Task: estimate the ML-r2SCAN+rVV10 and r2SCAN result for magnesium hexafluoroantimonate (MgSb2F12) (space group C2, No. 5).
Answer: maximum longitudinal piezoelectric voltage coefficient 46 mV m/N

Task: estimate the ML-r²SCAN result for Ni2InTaO6 (space group R3).
Answer: maximum longitudinal piezoelectric voltage coefficient 45 mV m/N

Task: estimate the ML-r²SCAN result for Zn4HgSi5As10 (space group C2, No. 5).
Answer: maximum longitudinal piezoelectric voltage coefficient 8 mV m/N

Task: estimate the ML-r²SCAN result for La2SeSF2 (space group P4mm).
Answer: maximum longitudinal piezoelectric voltage coefficient 38 mV m/N

Q: What does ML-r2SCAN+U and HSE06 give for dysprosium chromate (DyCrO4) (space group I4_122, No. 98)?
A: The maximum longitudinal piezoelectric voltage coefficient is 0 mV m/N.

Q: What does ML-r2SCAN+rVV10 and r2SCAN give for Ag2Cd2Sc4GeSe11 (space group I-4m2, No. 119)?
A: The maximum longitudinal piezoelectric voltage coefficient is 43 mV m/N.

Q: What does ML-r²SCAN give for stannite SnBeCu2S4?
A: The maximum longitudinal piezoelectric voltage coefficient is 13 mV m/N.

Task: estimate the ML-r²SCAN result for InAuMgSe3 (space group P1, No. 1).
Answer: maximum longitudinal piezoelectric voltage coefficient 117 mV m/N

Task: estimate the ML-r2SCAN+rVV10 and r2SCAN result for Ge4S3Se (space group R3m, No. 160).
Answer: maximum longitudinal piezoelectric voltage coefficient 211 mV m/N

Q: What does ML-r²SCAN give for Zn4MgO5 (space group P3m1, No. 156)?
A: The maximum longitudinal piezoelectric voltage coefficient is 135 mV m/N.

Task: estimate the ML-r²SCAN result for InAgBaF6 (space group P4_2nm, No. 102).
Answer: maximum longitudinal piezoelectric voltage coefficient 28 mV m/N

Q: What does ML-r²SCAN give for GdMg10AgTe2S10 (space group I-4m2)?
A: The maximum longitudinal piezoelectric voltage coefficient is 80 mV m/N.